The (211) surface of LuFePt4 (space group Pbam) was studied in ML-r2SCAN meta-GGA, where its work function equals 4.61 eV.